Rough figures, taken from calculations and perturbed at random

## ordered Hf<sub>0.5</sub>Zr<sub>0.5</sub>O<sub>2</sub> [Pc], La<sub>Zr</sub>–Vac<sub>O</sub> center, ordered alloy
approximate HSE06 results
(+/0) donor level above the valence band: 4.26 eV

## monoclinic hafnium(IV) oxide [P2<sub>1</sub>/c], La<sub>Hf</sub>–Li<sub>i</sub> center
approximate HSE06 results
(+/0) donor level above the valence band: 0.63 eV

## baddeleyite (zirconium(IV) oxide), Y<sub>Zr</sub>–Y<sub>Zr</sub> center
approximate HSE06 results
(0/2-) transition level above the valence band: 0.88 eV

## wurtzite AlN [P63mc], B on Al's site next to a vacancy of Al
approximate HSE06 results
remark: B_Al–v_Al(+3) can rearrange into a lower defect; the host may rearrange around B_Al–v_Al(+3); B_Al–v_Al can rearrange into a lower defect
(3+/+) transition level above the valence band: 0.25 eV

## wurtzite GaN [P63mc], B on Ga's site next to Mn on Ga's site
approximate HSE06 results
(0/-) acceptor level above the valence band: 1.13 eV

## 4H-SiC [P63mc], P on Si's site next to Sc on Si's site
approximate HSE06 results
(+/0) donor level above the valence band: -0.03 eV

## alpha-aluminum(III) oxide, C<sub>O</sub>–Ga<sub>Al</sub> center
approximate HSE06 results
remark: C_O–Ga_Al(+6) may not be converged; C_O–Ga_Al(+4) may not be converged
(6+/4+) transition level above the valence band: 1.53 eV

## alpha-quartz silicon(IV) oxide [P3<sub>2</sub>21], Ge<sub>Si</sub>–Vac<sub>O</sub> center
approximate HSE06 results
remark: the host may rearrange around Ge_Si–v_O(-2)
(-/2-) double acceptor level above the valence band: 7.38 eV